Estimated by a model fitted to DFT

| Formula | Theory | Remark | Work of separation W<sub>sep</sub> [J m⁻²] |
|---|---|---|---|
| Pm-3m ScPd3(111) on Fm-3m Mg2Sn(111) | estimated r²SCAN+rVV10 | this method failed a lab check: work of separation | 1.95 |
| orthorhombic Ag<sub>2</sub>O<sub>3</sub>(110)/tetragonal KN<sub>3</sub>(112) | estimated r²SCAN+rVV10 | - | 0.86 |
| orthorhombic FeAl<sub>6</sub>(111)/tetragonal InBi(001) | estimated r²SCAN+rVV10 | - | 0.87 |
| Bi(0001) on OsO2(110) (rutile structure) | estimated r²SCAN+rVV10 | this method has passed no lab check, and failed one on pairs that react | 0.98 |
| R-3c InF3(10-14) on Cmc21 K2S3(100) | estimated r²SCAN+rVV10 | - | 1.34 |
| orthorhombic Pd<sub>3</sub>B(110)/tetragonal CoPt(001) | estimated r²SCAN+rVV10 | - | 3.94 |
| P63/mmc Ti2GaC(0001) on P-3m1 SrMg2Sb2(0001) | estimated r²SCAN+rVV10 | this method failed a lab check: work of separation | 2.26 |
| monoclinic Ga<sub>2</sub>O<sub>3</sub>(100)/orthorhombic FeSe<sub>2</sub>(010) | estimated r²SCAN+rVV10 | - | 0.35 |
| cubic RhSi(100)/tetragonal NbAs(101) | estimated r²SCAN+rVV10 | - | 2.48 |
| Ce(111)/C54-structured TiSi<sub>2</sub>(001) | estimated r²SCAN+rVV10 | this method has passed no lab check, and failed one on pairs that react | 2.75 |
| Im-3m Ta(110) on I4/mcm CuAl2(211) | estimated r²SCAN+rVV10 | - | 4.07 |
| Pmmn Cu3Al(100) on P-3m1 Co2AlSi2(11-20) | estimated r²SCAN+rVV10 | - | 3.01 |